Output of a DFT surrogate for real and hypothetical materials (not simulated directly).

1. La2WSi2 [Immm, no. 71]: ML-r2SCAN meta-GGA lowest plasmon 14.3 eV
2. ordered MgIn2.5Al2.5 [Pmmm, no. 47]: ML-r2SCAN meta-GGA lowest plasmon 12.6 eV
3. BaIn2Al [P4/mmm, no. 123]: ML-r2SCAN meta-GGA lowest plasmon 10.6 eV
4. Ba5Pd2In [I4/mcm, no. 140]: ML-r2SCAN meta-GGA lowest plasmon 7.7 eV
5. HfCu6Ga6 [Immm, no. 71]: ML-r2SCAN meta-GGA lowest plasmon 15.5 eV
6. Ca3Ag2Ge4 [C2/m, no. 12]: ML-r2SCAN meta-GGA lowest plasmon 13.1 eV
7. Li3Pd4Sn4 [Immm, no. 71]: ML-r2SCAN meta-GGA lowest plasmon 13.0 eV
8. CaGaSn2 [I4/mmm, no. 139]: ML-r2SCAN meta-GGA lowest plasmon 13.0 eV
9. Zn6MoRh9W2 [P4/mmm, no. 123]: ML-r2SCAN meta-GGA lowest plasmon 15.2 eV
10. ordered Zr0.5Hf0.5Si [P21/m, no. 11]: ML-r2SCAN meta-GGA lowest plasmon 18.4 eV
11. Nb3Mo11P7S14 [P321, no. 150]: ML-r2SCAN+rVV10 lowest plasmon 21.7 eV
12. La5Rh2Mn2 [Cmce, no. 64]: ML-r2SCAN meta-GGA lowest plasmon 10.8 eV